Approximate values: calculated results with some random noise added.

For reference, the approximate r2SCAN+rVV10 with HSE06 band edges electron barrier for Pm-3m HoHg(111) on Fm-3m Li2O(111) (remark: this method failed a lab check: a barrier's change between two metals on one substrate; 4f levels left out) is about 1.7 eV.
In the case of a Co3In/HfSiO4 stack (remark: a learned potential made the glass), the unrelaxed work of separation from approximate DFT-r2SCAN is about 0.27 J/m².
For Pnnm FeP2(101) on R-3m LaCuO2(01-12), the valence offset (film less substrate) at the approximate r2SCAN+rVV10 with HSE06 band edges level of theory is 0.15 eV.
We consider Al migration by the vacancy mechanism in CdTe (F-43m, zinc-blende, on Cd's site, paired with a vacancy of Cd, charge -1), for which the approximate DFT-r2SCAN migration barrier (in all three dimensions) is about 1.42 eV.
For substitutional Mg on the In site neighboring substitutional Sn on the In site in cubic In2O3, the approximate DFT-HSE06 binding energy (positive if they attract) (between neutral defects) is 2.10 eV.
This section concerns a (31-40) grain boundary in ruthenium with oxygen occupying interstitial position 1, whose segregation energy per defect in approximate DFT-r2SCAN is -1.86 eV.
The approximate DFT-r2SCAN prediction for the top of the highest hop in which the guest moves of the Mg–vacancy pair moving on the Ti sublattice in rutile TiO2 (charge state -6) (remark: 1 of the search's elastic bands or relaxations gave no result, which could hide a lower path; The guest and the vacancy have formal charges of one sign, so they may repel, and be kept together only by the definition) is 1.57 eV.
Applied to S dissolved in Cu at 800 K, approximate DFT-r2SCAN gives the free energy of segregation to grain boundaries as about -0.9 eV.
The binding energy (positive if they attract) (between neutral defects) obtained with approximate DFT-HSE06 for As on Si's site next to N on Si's site in diamond cubic Si (Fd-3m) is 1.59 eV.
Our approximate DFT-r2SCAN estimate of the solute-vacancy binding energy (positive if they attract) for the Ga–vacancy pair moving on the Ni sublattice in Ni is about 0.2 eV.
Approximate r2SCAN+rVV10 work of separation for Cmc21 WP2(010) on I4/mmm TiGa3(112): 1.63 J/m².
Property: migration barrier (within the (1 0 0) plane); system: Ag interstitial migration in monoclinic HfO2 (charge state +2, unpaired electrons: 1); approximate DFT-HSE06 value: 2.6 eV.
Result for a bilayer with PdSe2 on top of In2Se3-oct, approximate r2SCAN+rVV10 with HSE06 band edges level, electron barrier from the lower sheet into the upper: about 1.06 eV.
In the case of TiNi on BeTe(110) (remark: this method failed its lab check), the electron barrier from approximate r2SCAN with HSE06 band edges is 1.38 eV.
The approximate DFT-HSE06 functional places the binding energy (positive if they attract) (between neutral defects) for substitutional Si on the Zn site neighboring a missing Zn atom in ZnO at 5.82 eV.
The approximate DFT-HSE06 value of the metastable transition level below conduction band (-1/-2) for Al on La's site next to a vacancy of La in hexagonal La2O3 (P-3m1) (remark: the host may rearrange around Al_La–v_La(-1); Al_La–v_La can rearrange into a lower defect) is about 3.7 eV.
The segregation energy (from the interior of GaAs) that approximate DFT-r2SCAN assigns to Cd_Ga or Cd_In at the In0.5Ga0.5P/GaAs(001) interface (1.56·10¹⁴ at./cm²) is about -0.14 eV.
This section concerns Zr2Si in contact with Si(001), with Er segregation (remark: this method failed its lab check; 4f levels left out), whose hole barrier in approximate r2SCAN with HSE06 band edges is 0.93 eV.
